# Approximate values from a learned model

With ML-r2SCAN+rVV10, we obtain for R-3m Sb(0001) on F-43m BeS(110) (remark: this method failed a lab check) a work of interfacial separation of 0.21 J m⁻².

Calculations on orthorhombic Ag5SbS4(110) on an orthorhombic YF3(101) substrate with ML-r2SCAN+rVV10 (remark: this method failed a lab check) yield a work of interfacial separation of 0.37 J m⁻².

With ML-r2SCAN+rVV10, we obtain for tetragonal SnO(001) on a cubic RuSi(100) substrate (remark: this method failed a lab check) a work of interfacial separation of 1.53 J m⁻².

With ML-r2SCAN+rVV10, we obtain for cubic Fe(110) on a cubic GaSb(100) substrate (remark: this method failed a lab check) a work of interfacial separation of 2.51 J m⁻².

Calculations on F-43m ZnSe(110) on Cmce BaSiN2(010) with ML-r2SCAN+rVV10 (remark: this method failed a lab check) yield a work of interfacial separation of 0.36 J m⁻².

With ML-r2SCAN+rVV10, we obtain for cubic ZnS(110) on a thortveitite-type In2Si2O7(110) substrate (remark: this method failed a lab check) a work of interfacial separation of 0.85 J m⁻².

With ML-r2SCAN+rVV10, we obtain for Ruddlesden-Popper Ca3Ti2O7(100) on a fcc Rh(110) substrate, lattice match 2 (remark: this method failed a lab check) a work of interfacial separation of 1.82 J m⁻².

Calculations on orthorhombic YCuS2(100) on a cubic SiGe(110) substrate with ML-r2SCAN+rVV10 (remark: this method failed a lab check) yield a work of interfacial separation of 1.01 J m⁻².